Learned estimates of DFT results for real and hypothetical materials

| Crystal | Space group | System | Functional | Antisite pair formation energy (nearby sites) [eV] |
|---|---|---|---|---|
| hexagonal Ho₆FeBi₂ | P6̄2m | Fe–Ho exchange defect, charge: 0 | ML-r2SCAN+rVV10 | 2.92 |